ML estimates for possibly hypothetical materials (not simulated directly)

[ML-r2SCAN] orthorhombic FeCuSi2 (space group Fdd2): clamped-ion permittivity ε∞ computed with the r2SCAN functional = 25
[ML-r2SCAN] rhombohedral Sr2Al3Sn (space group R-3m): modulus of rigidity = 36 GPa
[ML-r2SCAN+rVV10] tetragonal GeMoO5 (space group I4/mmm): enthalpy of formation = -1.8 eV/atom
[ML-r2SCAN] triclinic MgZr(PO4)2·4H2O (space group P-1) (remark: without LO-TO splitting): highest Γ-point phonon frequency = 3770 1/cm
[ML-r2SCAN with HSE06's shift] amorphous Al45Ag43Y12 oxynitride with 15% N (remark: a learned potential made the glass; this method failed a lab check): estimated Eg (Tauc) = 3.0 eV
[ML-r2SCAN+rVV10] a-Zr0.78La0.22Ox (remark: a learned potential made the glass): Young modulus = 122 GPa
[ML-r2SCAN] amorphous aluminum oxynitride (AlO0.965N0.357) (remark: a learned potential made the glass): formation energy E_f = -2.5 eV/atom
[ML-r2SCAN] a-Hf0.51B0.26Mg0.23Ox (remark: a learned potential made the glass): εs = 14